Machine-learning estimates:

According to ML-r2SCAN, Sr2P5Cu2 (P4/mmm) has a DOS at EF of 0.262 per eV per atom.
At the ML-r²SCAN+rVV10 level, CsAgSe (P63/mmc) shows a conduction-band effective mass along c of 0.31 m_e.
According to ML-r²SCAN+rVV10, Mg2In4SeS7 (P-1) has a hole density-of-states effective mass of 3.53 m_e.
According to ML-r2SCAN, Th2Re2Si2C (C2/m) has a DOS(EF) (with SOC) of 0.268 per eV per atom.
According to ML-r²SCAN+U, Fe2Ni3Bi2Sb3O14 (Imma) (300 K) has a median phonon group velocity (heat-carrying modes) of 2.44 km s⁻¹.
According to ML-r²SCAN, against HSE06's band edges, Al on the Si site in GeSiO4 (P3121) has a depth of the defect's deepest level from the nearer band edge of 2.39 eV.
According to ML-r2SCAN, ZnY2F8 (C2/m) has an estimated aV (lowest direct gap) of -2.69 eV.
At the ML-HSE06+D3 level, a neutral S vacancy in Ag2ZnSiS4 (I-4) shows a change in net magnetic moment per vacancy of 0.000 μB.